Estimates, from a fitted model

# ML-estimated energy of formation [eV/at.]; ML-estimated highest phonon frequency ω_max [cm-1]; ML-estimated Debye temperature [kelvin]
IrZn<sub>3</sub>KO<sub>5</sub> -1.5 676 340
LuSmO<sub>3</sub> (Pnma) -3.8 628 400
Ge1.01Se0.2Te0.8 -0.22 167 210
HRuO<sub>3</sub> -1.0 1598 520
BeTeO<sub>4</sub> -1.7 953 510
Co<sub>3</sub>GeO<sub>5</sub> -1.6 717 530
Mo<sub>2</sub>CeO<sub>6</sub> -2.6 773 430
Pt2Sc -1.0 262 290